# Surrogate-model predictions for known or invented materials (not simulated directly)

With ML-r²SCAN+rVV10, we obtain for triclinic RhAsSe4 (space group P-1) (remark: without LO-TO splitting) a highest optical phonon frequency at Γ of 312 1/cm.
With ML-r²SCAN+rVV10, we obtain for C15H30O4 (space group P1) an incompressibility of 11.8 GPa.
Calculations on triclinic Sm3BO3S3 (space group P-1) with ML-HSE06 yield an ion-clamped dielectric constant of 5.18.
With ML-r2SCAN, we obtain for AlP(001) contacted by MoN an interfacial energy γ of -2.67 J m-2.
Calculations on the (001) surface of MgGeP2 (space group I-42d) (from the bulk band edges) with ML-HSE06 yield an ionization potential (IP) of 5.88 eV.
With ML-HSE06, we obtain for orthorhombic CrNiCoO4 (space group Imma) an ion-clamped dielectric constant of 5.15.
Calculations on KTa0.5Sb0.5O3/KNbO3 on PrScO3(001) with an ML model of a dielectric-dependent hybrid + spin-orbit coupling (remark: this method failed a lab check) yield a conduction band offset Ec(KNbO3) − Ec(KTa0.5Sb0.5O3) of -1.40 eV.
With ML-r²SCAN+rVV10, we obtain for monoclinic HoKCl4 (space group P2/c) (remark: 4f levels left out) a predicted bandgap energy of 5.47 eV.
Calculations on c-BN(001) contacted by YSn3 with ML-r²SCAN with HSE06 band edges (remark: this method failed a lab check) yield an n-type SBH of 3.46 eV.
With an ML model of a dielectric-dependent hybrid + spin-orbit coupling, we obtain for the interface of β-AlGaO3 with β-Al1.5Ga0.5O3, strained to β-In0.25Ga1.75O3 (010) (remark: this method failed a lab check) a valence band offset Ev(β-AlGaO3) − Ev(β-Al1.5Ga0.5O3) of 0.14 eV.
With ML-r2SCAN, we obtain for tetragonal Li2NaSb3S6 (space group P4/nmm) a r2SCAN-calculated ε_inf of 11.9.
Calculations on Ca3La3Si4 (space group Amm2) with ML-r2SCAN yield an E_form of -0.64 eV atom⁻¹.
Calculations on rhombohedral WFe2O6 (space group R3m) with ML-r²SCANh (remark: without LO-TO splitting) yield a highest optical phonon frequency at Γ of 945 1/cm.
With ML-PBEsol, we obtain for hexagonal MgMo2N (space group P63/mmc) an incompressibility of 195 GPa.
With ML-r2SCAN, we obtain for rhombohedral CrMg2Lu3S8(0001) (space group R-3m) a surface energy γ of 0.81 J m-2.
Calculations on tetragonal GaVBa(110) (space group I41md) with ML-r2SCAN yield a surface energy γ of 0.64 J m-2.